Surrogate-model predictions

baddeleyite-type HfO$_2$, manganese-tin pair (MnHf–SnHf) by surrogate HSE06 => complex binding energy (Mn$_{\mathrm{Hf}}$′′ + Sn$_{\mathrm{Hf}}^{×}$ ⇌ (Mn$_{\mathrm{Hf}}$–Sn$_{\mathrm{Hf}}$)′′, positive = bound) 0.09 eV
diamond cubic Si in Fd-3m, B on Si's site next to interstitial N by estimated HSE06 => complex binding energy (B$_{\mathrm{Si}}$′ + N$_{\mathrm{i}}^{•}$ ⇌ (B$_{\mathrm{Si}}$–N$_{\mathrm{i}}$)$^{×}$, positive = bound) 1.24 eV
wurtzite AlN in P63mc, Hf on Al's site next to Sn on Al's site by ML-predicted HSE06 => complex binding energy (p-type limit, E$_F$ = E$_v$, positive = bound) -0.56 eV
As1 Ga1, yttrium-vacancy pair (YGa–VAs) by estimated HSE06 => complex binding energy (neutral defects, positive = bound) 0.95 eV
c-In$_2$O$_3$, lithium-tin pair (LiIn–SnIn) by ML-predicted HSE06 => complex binding energy (Li$_{\mathrm{In}}^{×}$ + Sn$_{\mathrm{In}}^{•}$ ⇌ (Li$_{\mathrm{In}}$–Sn$_{\mathrm{In}}$)$^{•}$, positive = bound) 0.28 eV
In1 P1, chlorine-zirconium pair (ClP–ZrIn) by surrogate HSE06 => complex binding energy (Cl$_{\mathrm{P}}^{••}$ + Zr$_{\mathrm{In}}^{•}$ ⇌ (Cl$_{\mathrm{P}}$–Zr$_{\mathrm{In}}$)$^{•••}$, positive = bound) -0.67 eV
beta-Ga$_2$O$_3$ in C2/m, lithium-oxygen pair (Li$_{\mathrm{i}}$–O$_{\mathrm{i}}$) by surrogate HSE06 => complex binding energy (n-type limit, E$_F$ = E$_c$, positive = bound) 1.68 eV
monoclinic ZrO2 in P21/c, F on O's site next to interstitial Cl by ML-predicted HSE06 => complex binding energy (F$_{\mathrm{O}}^{•}$ + Cl$_{\mathrm{i}}^{••}$ ⇌ (F$_{\mathrm{O}}$–Cl$_{\mathrm{i}}$)$^{•••}$, positive = bound) -0.18 eV
4H-SiC, molybdenum-nitrogen pair (MoSi–NC) by ML-predicted HSE06 => complex binding energy (neutral defects, positive = bound) 1.75 eV
corundum (Al$_2$O$_3$), defect pair of a nickel atom occupying an aluminum lattice site and vanadium in an interstitial position by estimated HSE06 => complex binding energy (Ni$_{\mathrm{Al}}^{×}$ + vanadium$_{\mathrm{i}}^{•••}$ ⇌ (Ni$_{\mathrm{Al}}$–vanadium$_{\mathrm{i}}$)$^{•••}$, positive = bound) 0.34 eV
C in Fd-3m, P on C's site next to Te on C's site by ML-estimated HSE06 => complex binding energy (P$_{\mathrm{C}}^{×}$ + Te$_{\mathrm{C}}^{×}$ ⇌ (P$_{\mathrm{C}}$–Te$_{\mathrm{C}}$)$^{×}$, positive = bound) 0.78 eV
2H-MoS2 in P63/mmc, O on S's site next to interstitial Mo by estimated HSE06 => complex binding energy (O$_{\mathrm{S}}^{×}$ + Mo$_{\mathrm{i}}^{×}$ ⇌ (O$_{\mathrm{S}}$–Mo$_{\mathrm{i}}$)$^{×}$, positive = bound) 0.38 eV